Rough figures, taken from calculations and perturbed at random

According to approximate HSE, the titanium-aluminum pair (Ti(Mg)–Al(Mg)) in periclase (MgO) has an E(3+/2+) - E_VBM of 2.85 eV.